Machine-learning estimates, not calculations

{"compound": "Imm2 copper germanium telluride (010)/C2/m Nb6C5 (110)", "method": "ML-predicted r2SCAN+rVV10", "work of separation [J/m²]": 2.01}
{"compound": "R-3c Ti2O3(01-12) on C2/c SnNb2O6(100)", "method": "ML-predicted r2SCAN+rVV10", "remark": "this method failed a lab check: work of separation", "work of separation [J/m²]": 1}
{"compound": "Cmcm Hf3AlN (001)/P-6m2 LiPd (10-10)", "method": "ML-predicted r2SCAN+rVV10", "work of separation [J/m²]": 3.67}
{"compound": "I-4 zinc aluminum selenide (001)/I41/amd titanium dioxide (112)", "method": "ML-predicted r2SCAN+rVV10", "work of separation [J/m²]": 1.03}
{"compound": "Fm-3m copper (111)/I4/m Nb5Se4 (100)", "method": "ML-predicted r2SCAN+rVV10", "work of separation [J/m²]": 0.96}
{"compound": "P21/m hafnium trisulfide (001)/R-3 zinc hexafluorostannate (01-12)", "method": "ML-predicted r2SCAN+rVV10", "work of separation [J/m²]": 0.19}
{"compound": "Im-3m lithium (100)/P213 PtAl (111)", "method": "ML-predicted r2SCAN+rVV10", "work of separation [J/m²]": 2.82}
{"compound": "Fd-3m TiW (111) [bcc (111)]/Pnma barium disilicate (100)", "method": "ML-predicted r2SCAN+rVV10", "remark": "this method failed a lab check: work of separation", "work of separation [J/m²]": 1.31}
{"compound": "P63/mcm Zr5Al3C (10-10)/I4mm BST50 (110) [perovskite (100)]", "method": "ML-predicted r2SCAN+rVV10", "remark": "this method failed a lab check: work of separation", "work of separation [J/m²]": 2.29}
{"compound": "film of cerium (001) on C-terminated ζ-Fe2N-type ditungsten carbide (110)", "method": "ML-predicted r2SCAN+rVV10", "remark": "this method has passed no lab check, and failed one on pairs that react", "work of separation [J/m²]": 3.99}
{"compound": "P21/m PbTi3O7 (001)/R-3m Ba2NF (0001)", "method": "ML-predicted r2SCAN+rVV10", "work of separation [J/m²]": 1.35}
{"compound": "Fm-3m copper (100)/Fm-3m sodium chloride (100)", "method": "ML-predicted r2SCAN+rVV10", "remark": "this method failed a lab check: work of separation", "work of separation [J/m²]": 0.39}
{"compound": "Pmn21 tantalum iridium telluride (001)/Pm-3n Nb3Pt (111)", "method": "ML-predicted r2SCAN+rVV10", "work of separation [J/m²]": 2.06}
{"compound": "P63/mmc Ta3AlC2 (0001)/P21/m Pt6Si5 (001)", "method": "ML-predicted r2SCAN+rVV10", "work of separation [J/m²]": 4.51}
{"compound": "Cmcm scandium digermanide (010)/Pm-3m ScRh3 (110)", "method": "ML-predicted r2SCAN+rVV10", "work of separation [J/m²]": 4.34}
{"compound": "I4/m Nb5Se4 (110)/I4/mmm SrGa4 (103)", "method": "ML-predicted r2SCAN+rVV10", "work of separation [J/m²]": 1.04}
{"compound": "P-6m2 tantalum nitride (10-11)/P63/mcm Hf5Ge3 (10-11)", "method": "ML-predicted r2SCAN+rVV10", "work of separation [J/m²]": 3.9}
{"compound": "I4/mcm titanium diantimonide (110)/Pm-3m FeCo (110)", "method": "ML-predicted r2SCAN+rVV10", "work of separation [J/m²]": 3.07}
{"compound": "P4/mbm Ta3B2 (110)/I-42d copper indium diselenide (101)", "method": "ML-predicted r2SCAN+rVV10", "remark": "this method failed a lab check: work of separation", "work of separation [J/m²]": 2.73}
{"compound": "I41/amd tin (100)/R3m potassium nitrate (11-20)", "method": "ML-predicted r2SCAN+rVV10", "remark": "this method failed a lab check: work of separation", "work of separation [J/m²]": 0.29}
{"compound": "Fm-3m gold (100)/Im-3 iridium triphosphide (100)", "method": "ML-predicted r2SCAN+rVV10", "remark": "this method failed a lab check: work of separation", "work of separation [J/m²]": 1.84}
{"compound": "R-3m calcium cyanamide (01-12)/Pa-3 zinc diselenide (110)", "method": "ML-predicted r2SCAN+rVV10", "work of separation [J/m²]": 0.47}
{"compound": "P63/mmc vanadium aluminum carbide (0001)/Pm-3m SmRh (110)", "method": "ML-predicted r2SCAN+rVV10", "work of separation [J/m²]": 3.66}
{"compound": "Fm-3m Au(110) on I4/mmm Sr2TiO4(110)", "method": "ML-predicted r2SCAN+rVV10", "remark": "this method failed a lab check: work of separation", "work of separation [J/m²]": 0.82}